Machine-learning estimates, not calculations

compound  method  remark  result
monoclinic Pd₇Se₂(10-1)/tetragonal CoPt(100) interface  ML-r2SCAN+rVV10  -  ideal work of separation (W_sep) 3.5 J m-2
ε-GaSe(0001)/cubic Li₂Te(110) interface  ML-r2SCAN+rVV10  -  ideal work of separation (W_sep) 0.2 J m-2
hexagonal Be(10-11)/orthorhombic ScGe(010) interface  ML-r2SCAN+rVV10  -  ideal work of separation (W_sep) 2.3 J m-2
cubic ZrIr₃(111)/hcp Lu(0001) interface  ML-r2SCAN+rVV10  -  ideal work of separation (W_sep) 4.6 J m-2
tetragonal CoPt(001)/cubic NaBr(110) interface  ML-r2SCAN+rVV10  this method failed a lab check: work of separation  ideal work of separation (W_sep) 0.8 J m-2
Li(110) coating on TaC(001)  ML-r2SCAN+rVV10  this method has passed no lab check, and failed one on pairs that react  separation work 1.8 J m-2
hexagonal CdSe(11-20)/tetragonal SrMoO₄(112) interface  ML-r2SCAN+rVV10  -  ideal work of separation (W_sep) 0.5 J m-2
tetragonal TaP(001)/hexagonal Nb₃S₄(10-10) interface  ML-r2SCAN+rVV10  -  ideal work of separation (W_sep) 3.2 J m-2
R3m InSe(0001) on I4/mmm Ba2SnO4(001)  ML-r2SCAN+rVV10  -  ideal work of separation (W_sep) 0.3 J m-2
fcc Cu(100)/tetragonal CoPt(001) interface  ML-r2SCAN+rVV10  -  ideal work of separation (W_sep) 3.6 J m-2
tetragonal Zr₉S₂(001)/CaFe2O4-type SrIn₂O₄(001) interface  ML-r2SCAN+rVV10  this method failed a lab check: work of separation  ideal work of separation (W_sep) 3 J m-2
Pnnm CuSe2(101) on Pnma PdSi(101)  ML-r2SCAN+rVV10  -  ideal work of separation (W_sep) 1.2 J m-2